YIn3O6 (P21/m) / ML-r2SCAN+rVV10, quasi-harmonic to first order / r²SCAN orientation-averaged coefficient of linear thermal expansion at 300 K: 7 ppm/°C
Sr2GdCu2RuO8 (P4/mbm) / ML-HSE06 hybrid DFT / predicted band gap: 1.3 eV
Ba3NbAs3O (Pnma), (010) surface plane, from the bulk band edges / ML-HSE06 hybrid DFT / E_vac − E_VBM: 3.4 eV
KNbO3–Sr0.5Ca0.5Hf0.75Sn0.25O3 heterointerface on BaTiO3(001) / an ML model of a dielectric-dependent hybrid with spin–orbit coupling (remark: this method failed a lab check) / conduction-band edge of Sr0.5Ca0.5Hf0.75Sn0.25O3 above that of KNbO3: 3.3 eV
Zr4Pb8Au3 (Cmc21), (110) surface / ML-r2SCAN meta-GGA / adsorption energy E_ads of H at the r2SCAN level: -0.3 eV
Sr4P2O(001)/FeSe2(010) / ML-r2SCAN+rVV10 with HSE06 band edges / valence-band edge of Sr4P2O above that of FeSe2: 0.0 eV
K4PoO4 (P-1), Po antisite on the K site / ML-DD-RSH-CAM (remark: further charges may be stable) / (+/0) thermodynamic transition level above the valence band edge: 3.5 eV
CsSr7Cd6P10 (P2/m) / ML-r2SCAN meta-GGA / compression modulus: 49 GPa
Ga2S3 (I41md) / ML-r2SCAN meta-GGA (remark: without LO-TO splitting) / highest-frequency Γ mode without LO–TO splitting: 418 1/cm
YVO4(100) (zircon type)–TiN(001) interface / ML-r2SCAN+rVV10 (remark: this method failed a lab check) / reversible work per unit area to separate the interface into two free surfaces: 0.9 J m⁻²
Mg5Ag2Sb4 (Cmm2) / ML-r2SCAN meta-GGA / predicted band gap: 0.5 eV
ScRhPdGa (I-4m2), (100) surface plane / ML-RPBE / energy of nitrogen adsorption with the revised Perdew–Burke–Ernzerhof (RPBE) functional: -0.3 eV
KGaS2 (R-3m), (0001) surface plane, from the bulk band edges / ML-r2SCAN+rVV10 / E_vac − E_VBM: 2.2 eV
Ir(110)/single-layer WSSe (S side down) junction / ML-r2SCAN+rVV10 / unrelaxed interfacial cleavage energy: 1.7 J m⁻²
HfZrO4 (P-4m2), interstitial B / an ML model of the study of a defect (r2SCAN, against HSE06's band edges) (remark: further charges may be stable) / E_form (mid-gap Fermi level, growth conditions favoring the defect): -0.7 eV
NdFeGe2O7 (P21/c) / ML-r2SCAN+U / average electron effective mass: 40 m0
amorphous La51Al24Si25 oxide / ML-r2SCAN meta-GGA (remark: a learned potential made the glass) / predicted Eg including tail states: 4.3 eV
Lu2Re3Si5 (P4/mnc) / ML-r2SCAN meta-GGA / compression modulus: 183 GPa
trigonal La2O3(0001)/Ca2ZnN2(001) / ML-r2SCAN+rVV10 with HSE06 band edges / valence-band edge of La2O3 above that of Ca2ZnN2: -2.7 eV
glassy BTeSe (atomic ratio B:Te:Se = 38:7:55) / ML-r2SCAN meta-GGA (remark: a learned potential made the glass) / εs: 8
glassy Mg–Ge–Ta–O (19.8 at.% Mg, 12.8 at.% Ge, 6.2 at.% Ta and 61.1 at.% O) / ML-r2SCAN meta-GGA (remark: a learned potential made the glass) / energy of formation (E_form): -2.6 eV per atom
ZrSi(210) (FeB type)–Ni(001) interface / ML-r2SCAN+rVV10 (remark: this method failed a lab check) / reversible work per unit area to separate the interface into two free surfaces: 4.1 J m⁻²
CaSnO3–K0.5Ag0.5Ta0.25Sb0.75O3 heterointerface on LaAlO3(001) / an ML model of a dielectric-dependent hybrid with spin–orbit coupling (remark: this method failed a lab check) / valence-band edge of CaSnO3 above that of K0.5Ag0.5Ta0.25Sb0.75O3: -0.9 eV
VC(110) (rock salt type)–Os(0001) interface / ML-r2SCAN+rVV10 (remark: this method failed a lab check) / reversible work per unit area to separate the interface into two free surfaces: 5.5 J m⁻²